Estimated by a model fitted to DFT

estimated r2SCAN+rVV10 gives Fm-3m PtSn2(111) on I4/mmm CaO2(001) (remark: this method failed a lab check: work of separation) a W_sep of 0.87 J m⁻².